Learned estimates of DFT results:

[ML-r2SCAN+rVV10] CsRb2Na2Ce2Br13 [Cmc21]: energy offset of the next same-spin conduction band = 0.01 eV
[ML-r2SCAN+U] Ca2NdMoO6 [P21/c]: energy offset of the next same-spin conduction band = 0.02 eV
[ML-r2SCAN+U] MnGaGeO5 [Pbca]: energy offset of the next same-spin conduction band = 0.01 eV
[ML-r2SCAN+U+rVV10] BaFe3CoP2O12 [P4bm]: energy offset of the next same-spin conduction band = 0.02 eV
[ML-r2SCAN+U] RbMnBrCl2 [R-3m]: energy offset of the next same-spin conduction band = 0.03 eV
[ML-r2SCAN+U] LiBa2Mn2Si5O14(OH) [P-1]: energy offset of the next same-spin conduction band = 0.76 eV
[ML-r2SCAN meta-GGA] CuIrF6 [I-4m2]: energy offset of the next same-spin conduction band = 0.69 eV
[ML-r2SCAN+U] MgMn4ZnPt4O10 [P-4]: energy offset of the next same-spin conduction band = 0.43 eV
[ML-r2SCAN+U] CuP2O7 [C2]: energy offset of the next same-spin conduction band = 0.11 eV
[ML-r2SCAN+U] NiIn2GeO6 [R3]: energy offset of the next same-spin conduction band = 2.12 eV
[ML-r2SCAN+U] Yb4Fe2Co2Te5Se4O33 [P-1]: energy offset of the next same-spin conduction band = 0.04 eV
[ML-r2SCAN+U] LiAgCo2O4 [P63/mmc]: energy offset of the next same-spin conduction band = 0.04 eV
[ML-r2SCAN+rVV10] Ag8NpSe6 [R-3]: energy offset of the next same-spin conduction band = 0.10 eV
[ML-r2SCAN+U] LiMo3O8 [C2/m]: energy offset of the next same-spin conduction band = 0.11 eV
[ML-r2SCAN+U] Ni2CoMoO6 [C2/m]: energy offset of the next same-spin conduction band = 0.08 eV
[ML-r2SCAN+rVV10] C8H3Cl2CuNO4 [P21/c]: energy offset of the next same-spin conduction band = 0.00 eV
[ML-r2SCAN+U] RaV4O4(PO4)4 [P21/m]: energy offset of the next same-spin conduction band = 0.00 eV
[ML-r2SCAN+U] CsNiAlF6 [P-31c]: energy offset of the next same-spin conduction band = 0.00 eV
[ML-r2SCAN meta-GGA] Tb4Y2Cu3O12 [I4/mmm]: energy offset of the next same-spin conduction band = 0.02 eV
[ML-r2SCAN meta-GGA] W6La4Ni3Ru2O20 [P1]: energy offset of the next same-spin conduction band = 0.05 eV
[ML-r2SCAN+U] Li2ZnMn3O8 [P213]: energy offset of the next same-spin conduction band = 0.01 eV
[ML-r2SCAN meta-GGA] Cu4MgSi2S7 [C2]: energy offset of the next same-spin conduction band = 0.14 eV
[ML-r2SCAN+rVV10] Mn4SnGe7S24 [P63/mmc]: energy offset of the next same-spin conduction band = 0.01 eV
[ML-r2SCAN meta-GGA] Eu2Ge2O7 [Pnma]: energy offset of the next same-spin conduction band = 0.00 eV